a-Ti0.4Al0.32La0.16Zr0.12O1.76; ML-r²SCAN (remark: a learned potential made the glass); static k value: 20
a-AlSiScOxNy (Al:Si:Sc = 50:29:21, O:N = 93:7); ML-r²SCAN (remark: a learned potential made the glass); static k value: 9
amorphous Si41Al34Ni25 oxynitride with 20% N; ML-r²SCAN (remark: a learned potential made the glass); static k value: 8
a-Zr0.67Ge0.15Nb0.14Ga0.04O2.05; ML-r²SCAN (remark: a learned potential made the glass); static k value: 20
amorphous Al60Si26Ti14 oxide; ML-r²SCAN (remark: a learned potential made the glass); static k value: 8
amorphous Si44Bi35Nb21 oxide; ML-r²SCAN (remark: a learned potential made the glass); static k value: 14
a-Ti0.53Zr0.47O2; ML-r²SCAN (remark: a learned potential made the glass); static k value: 27
a-SiBaBAlOxNy (Si:Ba:B:Al = 80:8:6:6, O:N = 59:41); ML-r²SCAN (remark: a learned potential made the glass); static k value: 6.8